Estimated by a model fitted to DFT

| formula | method | remark | interface separation energy [J m⁻²] |
|---|---|---|---|
| PdSi(011) on top of Hf₂S(0001) | ML-estimated r²SCAN+rVV10 | - | 4.13 |
| Ba₂Nb₅O₉(001) on top of NdMg₂(100) | ML-estimated r²SCAN+rVV10 | - | 2.17 |
| P-31c Ti3O(0001) on P63/mmc C(0001) | ML-estimated r²SCAN+rVV10 | - | 1.9 |
| YGe₃(010) on top of ZrGeTe₄(010) | ML-estimated r²SCAN+rVV10 | this method failed a lab check: work of separation | 1.48 |
| P63/mmc ScTe(10-13) on P63/mmc Re(0001) | ML-estimated r²SCAN+rVV10 | - | 2.67 |
| Fm-3m CsF(100) on Im-3 IrP3(100) | ML-estimated r²SCAN+rVV10 | - | 0.33 |
| NbIr(110) on top of Sb₂Se₃(100) | ML-estimated r²SCAN+rVV10 | this method failed a lab check: work of separation | 2.51 |
| Cmcm HfSi2(021) on I4/mmm Pt2Si(112) | ML-estimated r²SCAN+rVV10 | - | 2.84 |